Mn$_{2}$BeCd$_{3}$Te$_{4}$Se$_{2}$ (space group Cmc2$_{1}$), neutral selenium vacancy defect (Vac$_{Se}$), Se-rich by ML-r2SCAN+rVV10 -> ΔE$_{f}$ 3.15 eV
Sc3IrO6 (space group R-3), interstitial N by an ML model of the study of a defect (r2SCAN, against HSE06's band edges) (remark: further charges may be stable) -> defect formation energy at mid-gap under the most favorable growth conditions 4.02 eV
Eu$_{2}$BiI (space group R$\bar{3}$m) by ML-r2SCAN -> ΔE$_{f}$ -1.41 eV atom⁻¹
amorphous Ta0.7Ga0.3O2.2 on Ge by ML-r2SCAN with hybrid band edges (remark: a learned potential made the glass; this method failed a lab check) -> ΔE$_{c}$ (insulator relative to the semiconductor) 1.81 eV
Hg$_{4}$AgZn$_{4}$Sc (space group Cc) by ML-r2SCAN+rVV10 -> bulk modulus B$_{0}$ 78 GPa
Mg$_{2}$Sn(111) (Fm$\bar{3}$m) on top of VFeSb(110) (F$\bar{4}$3m) by ML-r2SCAN+rVV10 with HSE06 band edges -> VBO (film − the substrate) 0.60 eV
La$_{6}$Al$_{5}$Ge (space group Cmmm) by ML-r2SCAN -> bare plasma frequency ω$_{pl}$ 2.84 eV
Cu$_{24}$Al$_{7}$Se (space group Imm2) by ML-r2SCAN -> shear modulus 53 GPa
Rb3AsS4 (space group Pnma), at 300 K by ML-r2SCAN+rVV10 -> phonon thermal conductivity of the isotopically pure crystal 0.40 W/(m K)
amorphous Bi$_{2}$O$_{3}$/Nb$_{2}$O$_{5}$-doped ZrO$_{2}$ (12.7 mol% Bi$_{2}$O$_{3}$ and 8.5 mol% Nb$_{2}$O$_{5}$) by ML-r2SCAN+rVV10 (remark: a learned potential made the glass) -> energy of formation -3.12 eV atom⁻¹
Zr$_{5}$Te$_{4}$/Si(110) stack, with Li segregation by ML-r2SCAN with HSE06 band edges (remark: this method failed a lab check) -> Φ$_{Bn}$ 0.41 eV
amorphous ZrO$_{2}$-SiO$_{2}$-BaO-Y$_{2}$O$_{3}$ (25.9 mol% SiO$_{2}$, 7.3 mol% BaO and 3.6 mol% Y$_{2}$O$_{3}$, balance ZrO$_{2}$) by ML-r2SCAN+rVV10 (remark: a learned potential made the glass) -> mass density ρ$_{m}$ 4.69 g/cm3
LiAgRe$_{2}$O$_{8}$ (space group I$\bar{4}$) by ML-r2SCAN -> r2SCAN-calculated ε$_{inf}$ 3.75
Ba$_{2}$BiPO$_{6}$ (space group Cmc2$_{1}$) by ML-r2SCAN -> electron effective mass m* 1.07 mₑ
GaAg$_{4}$ (space group C2/m) by ML-r2SCAN -> estimated bandgap energy 0.00 eV
P3121 AlAsO4(01-12) on P63/mmc WSe2(0001) by ML-r2SCAN+rVV10 (remark: this method failed a lab check) -> work of separation (WoS) 0.22 J/m^2